ML estimates for materials that may not exist (not first-principles results)

| formula | space group | theory | result |
|---|---|---|---|
| La2NiSi (lanthanum nickel silicide) | P21/m | ML-r2SCAN | bulk modulus 57 GPa |
| CuAcF5 (copper actinium fluoride) | C2/c | ML-r²SCAN+U+rVV10 | predicted band gap 3.17 eV |